Rough figures, taken from calculations and perturbed at random

crystal	symmetry	system	functional	remark	result
InGaZnO4	-	interstitial Zr in the +4 charge state, ordered crystalline	approximate r2SCAN	In r2SCAN a form with the displaced host atom further from the guest, or the host further rearranged, lies up to 0.9 eV below the lowest compact form	diffusion barrier (along [0 1 0]) 1.15 eV
monoclinic HfO2	-	nearest-neighbor pair of F in place of one O atom and Al in place of one Hf atom	approximate HSE06	the host may rearrange around Al_Hf–F_O(+2)	+2/+1 level, VBM-referenced 0.76 eV
monoclinic ZrO2	P21/c	substitutional Ti on the Zr site paired with Ga on the Zr sublattice at nearest-neighbour distance	approximate HSE06	-	stabilization energy of the pair in Ga_Zr(-1) + Ti_Zr(-1) → Ga_Zr–Ti_Zr(-2) -0.24 eV
bulk 2H-WSe2	-	Nb on W's site next to P on Se's site	approximate HSE06	-	defect-pair binding energy for Nb_W(-1) + P_Se(0) + h⁺ → Nb_W–P_Se(0) 0.22 eV
HfZrO4	Pc	nearest-neighbour pair of a single Sc atom replacing Hf and the Y_Hf substitutional defect, an ordered alloy	approximate HSE06	-	energy of the 0/-2 transition above the valence band top 1.63 eV
zinc-blende GaAs	-	Te at an As site beside a S atom occupying an As site	approximate HSE06	the host may rearrange around S_As–Te_As(0)	binding energy (positive if they attract) (S_As(+1) + Te_As(+1) + 2 e⁻ → S_As–Te_As(0)) 0.12 eV
β-Ga2O3	-	complex of a S atom occupying an O site and substitutional Ti on the Ga sublattice	approximate HSE06	S_O–Ti_Ga(+5) may not be converged; S_O(+4) may not be converged; the host may rearrange around S_O(+4)	fixed-charge binding energy for S_O(+4) + Ti_Ga(+1) → S_O–Ti_Ga(+5) -1.16 eV
YF3	Pnma	interstitial Si [+4], orthorhombic	approximate r2SCAN	1 of the search's elastic bands or relaxations gave no result, which could hide a lower path	rate-limiting migration barrier (along [0 1 0]) 2.2 eV
zinc-blende ZnTe	-	0 state of diffusing Ru interstitials, unpaired electrons: 2	approximate r2SCAN	The search reached its limit of time before it had tried every likely hop, so a lower path is likelier than usual	migration energy (in all three dimensions) 0.7 eV
wurtzite GaN	-	Cd on the Ga sublattice next to Sn occupying one Ga site	approximate HSE06	-	binding energy (attraction positive) for Cd_Ga(0) + Sn_Ga(+1) → Cd_Ga–Sn_Ga(+1) 0.55 eV
cubic BN	-	nearest-neighbor pair of silicon on the boron site and sulfur replacing a nitrogen atom	approximate HSE06	-	binding energy, neutral complex from neutral partners 0.95 eV
α-quartz SiO2	-	N occupying one O site in the first coordination shell of the B_Si substitutional defect	approximate HSE06	-	binding energy of the -2 complex -1.39 eV
silicon	-	In_Si-S_Si pair	approximate HSE06	-	ε(+1/0) above the valence band maximum 1.63 eV
hafnon, HfSiO4	-	Si_Hf substitution next to Ti at a Hf site	approximate HSE06	-	reaction energy gain for Si_Hf(+1) + Ti_Hf(0) → Si_Hf–Ti_Hf(+1) 0.68 eV
cubic Y2O3	Ia-3	interstitial H next to interstitial H	approximate HSE06	-	E(0/-2) − E_VBM 3.87 eV
4H-SiC	-	silicon on the carbon site beside substitutional silicon on the carbon sublattice	approximate HSE06	-	transition level below conduction band (+1/0) 1.72 eV
w-AlN	-	nearest-neighbour configuration of Ca occupying one Al site and the Mg_Al substitutional defect	approximate HSE06	-	+1/0 ionization level above the VBM 0.28 eV
quartz-type GeO2	-	P_Ge-Y_Ge pair	approximate HSE06	the host may rearrange around P_Ge–Y_Ge(-2); at or just beyond a band edge in HSE06	ε(0/-2) above the valence band maximum 5.67 eV
zinc-blende InP	F-43m	Sn on In's site next to a vacancy of In	approximate HSE06	Sn_In–v_In can rearrange into a lower defect	CBM-referenced depth of ε(-1/-2) 0.66 eV
TiO2	-	Ru(i)^+4, anatase, unpaired electrons: 2	approximate r2SCAN	-	hopping barrier for long-range diffusion (in all three dimensions) 1.62 eV
α-Al2O3	-	Mg on Al's site next to Mg on Al's site	approximate HSE06	-	binding energy of the pair in charge state -1 0.53 eV
rhombohedral LaAlO3	-	Sr on La's site next to Sr on La's site	approximate HSE06	-	binding energy for Sr_La(-1) + Sr_La(-1) → Sr_La–Sr_La(-2) -0.03 eV
bulk 2H-MoS2	-	nearest-neighbor pair of interstitial H and Ta in place of one Mo atom	approximate HSE06	-	charge-neutral pair binding energy 1.02 eV
bixbyite In2O3	Ia-3	missing oxygen atom beside a carbon atom occupying an oxygen site	approximate HSE06	-	binding energy for all-neutral constituents 1.91 eV
β-Si3N4	-	C substituting for N as a nearest neighbour of a single O interstitial	approximate HSE06	-	E_B (neutral) 2.23 eV
orthorhombic Si2N2O	-	C_N with a neighbouring V_N [0]	approximate HSE06	-	hopping barrier for long-range diffusion (along [0 0 1]) 5.69 eV
wurtzite ZnO	-	one In atom in place of a host Zn atom and one In atom in place of a host Zn atom on neighbouring sites	approximate HSE06	-	neutral complex dissociation energy -0.61 eV
SnO2	P42/mnm	C_O + V_O complex, q = 0, rutile, unpaired electrons: 2	approximate r2SCAN	At the lowest form or the saddle a carrier is only weakly bound, and spreads over much of the supercell	migration enthalpy (along [0 0 1]) 2.21 eV
wurtzite BeO	P63mc	V_Be-V_O complex	approximate HSE06	-	energy of the 0/-1 transition above the valence band top 4.82 eV
rhombohedral LiTaO3	-	-1 state of Br_int	approximate r2SCAN	In r2SCAN another form that isn't compact lies up to 0.5 eV below the one that the barrier counts from; The lowest form's or the saddle's largest moves, in the smaller cell and then in HSE06, add up to over 0.8 Å, so HSE06's value is less sure	migration barrier (in all three dimensions) 0.52 eV
fluorite CaF2	-	Zn in interstitial configuration with charge 0	approximate r2SCAN	-	activation energy for migration (in all three dimensions) 1.35 eV
cubic Sc2O3	-	F_O-V_O pair	approximate HSE06	-	binding energy (positive if they attract) (Fermi level at mid-gap) -0.45 eV